Estimates, from a fitted model

For each compound: ML-estimated bulk modulus [GPa]; ML-estimated formation enthalpy [eV/atom]; ML-estimated atomic volume Ω [Å^3]; ML-estimated Debye temperature [kelvin]; ML-estimated thermal conductivity [W/(cm K)]
BaF6Pd = 46.2 -2.55 14.28 261 0.0143
ZrFeSb = 118 -0.59 18.64 328 0.092
Si4N3 = 153 -0.83 11.97 858 0.299
SrTaCl2F9 = 19.6 -2.65 16.92 197 0.0077
Sc(MnIn)6 = 79 -0.13 18.03 303 0.082
Ba2FeH6 = 42.4 -0.53 13.59 304 0.0228
Gd3N4Tb2 = 125 -1.62 17.11 358 0.092
PrGe2Os2 (I4/mmm) = 138 -0.50 18.25 278 0.168
Ba3P2 = 34.4 -1.18 34.8 193 0.0098
Cs2Li6O6Pb (R-3) = 57 -1.77 13.22 339 0.0160
SnIrO4 = 244 -1.37 11.35 463 0.242
V0.8Fe0.2O = 176 -2.19 9.88 538 0.059
Li2N2 = 47.1 -0.33 9.28 576 0.265
Te2GeLi4O10 = 90 -1.82 10.43 496 0.0292
ClAsO4 = 18.8 -0.47 16.17 234 0.0304
Cr1.8Ga0.2O3 = 229 -2.35 9.68 680 0.087